crystal & space group & system & method & remark & result \\
\hline
Rb2TeF4 & I4/m, #87 & - & ML-r2SCAN+rVV10 shifted to the HSE06 gap & - & refractive index for 589 nm light polarised normal to the c axis 1.65 \\
LaScCu2Ga2 & P-3m1, #164 & - & ML-r²SCAN & - & smallest principal value of unscreened ħω_p 3.26 eV \\
nickel(II) chlorate (Ni(ClO3)2) & P2_1, #4 & (001) slab & ML-r2SCAN+U & - & mean in-plane tensile surface stress 0.07 N/m \\
C6H4Cl2CoN2 & P21 & - & ML-r2SCAN+rVV10 shifted to the HSE06 gap & - & optical absorption edge at 10 μm⁻¹ (direct transitions only) 4.74 eV \\
Li3CaSc9O19 & Cm, #8 & - & ML-r2SCAN+U & - & vibrational free energy at 298 K 47 meV/atom \\
C9H12N2O & P2_1, #4 & - & ML-HSE & - & estimated band-gap energy (incl. SOC) 4.74 eV \\
ZnNiF4 & Cmmm, #65 & - & ML-r2SCAN+U & - & gap to the next-higher conduction band in the same spin channel 0.72 eV \\
SnGeO4 & Cmmm & interstitial H, in the growth that favours it most & ML-r2SCAN with HSE06 band edges & further charges may be stable & formation energy (charge +1, Fermi level at VBM) -1.86 eV \\
Ba12MgNi5 & R-3m, #166 & - & ML-r²SCAN & - & net magnetization 0.018 μB per atom \\
VPt4Ni3 & Immm, #71 & - & ML-r²SCAN & - & R(650 nm) 70.9 % \\
Dy2SiGe2PbO11 & Pnma & - & ML-r²SCAN & - & n_max − n_min 0.052 \\
CsBi(SO4)2 & R-3 & - & ML-HSE & - & estimated smallest direct gap including spin–orbit coupling (SOC) 4.75 eV \\
K2Al4Te3P2Se & P-4m2, #115 & - & ML-r²SCAN & - & Young's modulus (Y) 53 GPa \\
ZnInGaTe2S2 & C2, #5 & - & ML-r2SCAN+rVV10 and r2SCAN & - & maximum effective transverse piezoelectric coefficient e31,f 0.198 C/m2 \\
Y4Sb2Te5 & P4mm, #99 & - & ML-r2SCAN+rVV10 & - & C_abs/V of a small sphere in water (700–1350 nm) 10.5 μm²/μm³ \\
Ba2CuTa3 & Fmmm, #69 & - & ML-r²SCAN & - & imaginary part of the interband dielectric function at 1 eV 27.3 \\
Na2Ca3B5O8(SeO4)2(OH)2Cl & C2/c, #15 & - & ML-r²SCAN & - & second-order elastic constant C66 32.9 GPa \\
Sn3Bi2S4O3 & Fddd, #70 & - & ML-r2SCAN with spin–orbit coupling & - & valence-band spin-splitting strength αv 0.0000 eV Å \\
Ca10V3O12(AsO4)3F2 & P-6 & - & ML-r²SCAN & - & upper limit of the phonon spectrum 957 cm^-1 \\
Hf2AlNiBiTe & Cm & - & ML-r²SCAN & - & energy of cohesion 4.85 eV/atom \\
PuMg2ScI & Cm & - & ML-r2SCAN+rVV10 & - & abs(P(EF)) 0.6 % \\
LaPt2Nb3 & Cmmm & - & ML-r²SCAN & - & smallest principal value of unscreened ħω_p 3.35 eV \\
Nd3Ni3Te4 & I-43d, #220 & - & ML-r²SCAN & 4f levels left out & estimated hydrostatic deformation potential of the gap (dE_g/dlnV) 0.27 eV \\
PuFeAl2 & Cmcm, #63 & - & ML-r²SCAN & - & imaginary part of the interband dielectric function at 3 eV 14.2 \\